Machine-learning estimates, not calculations

With surrogate HSE06, we obtain for a tungsten atom occupying a hafnium site paired with a cobalt atom at an interstitial site in ferroelectric orthorhombic HfO2 a binding energy (positive if they attract) (between neutral defects) of 0.63 eV. Calculations on Na on the Ga sublattice paired with the Ca-on-Ga substitution at nearest-neighbour distance in wurtzite GaN with surrogate HSE06 yield a binding energy evaluated at the conduction band's bottom of -0.97 eV.